Estimated by a model fitted to DFT

With surrogate r2SCAN+rVV10, we obtain for tetragonal Mo3B2(110)/orthorhombic V3B4(001) an interface separation energy of 6 J m⁻². With surrogate r2SCAN+rVV10, we obtain for Fm-3m ZrB12(110) on Fd-3m LaRu2(110) an interface separation energy of 4.9 J m⁻². With surrogate r2SCAN+rVV10, we obtain for Fm-3m InTe(100) on Pm-3m SrTl(100) an interface separation energy of 1.6 J m⁻². Calculations on orthorhombic SrRuO3(100)/cubic LiBr(100) with surrogate r2SCAN+rVV10 (remark: this method failed a lab check: work of separation) yield an interface separation energy of 0.9 J m⁻². Calculations on α-V3S(101)/orthorhombic Si2N2O(110) with surrogate r2SCAN+rVV10 (remark: this method failed a lab check: work of separation) yield an interface separation energy of 2.8 J m⁻². Calculations on hcp Os(0001)/cubic Ni3Ge(111) with surrogate r2SCAN+rVV10 yield an interface separation energy of 4.8 J m⁻². With surrogate r2SCAN+rVV10, we obtain for orthorhombic BaZnOS(001)/rhombohedral Bi2Te3(0001) an interface separation energy of 0.3 J m⁻². Calculations on tetragonal NiSi3P4(100)/pyroxene-type BiGaO3(100) with surrogate r2SCAN+rVV10 yield an interface separation energy of 1.5 J m⁻².